Estimated by a model fitted to DFT

We ran estimated DFT-HSE06 on Y at the Hf position adjacent to a Ni interstitial in m-hafnia (remark: shallow levels aren't counted) and found that its transition level above valence band (0/-1) is 3.54 eV.
When Ca at the Al position adjacent to Hf at the Al position in alpha-aluminum oxide (R-3c, #167) is calculated with ML-estimated DFT-HSE06 (remark: shallow levels aren't counted), the transition level above valence band (-1/-2) is 7.75 eV.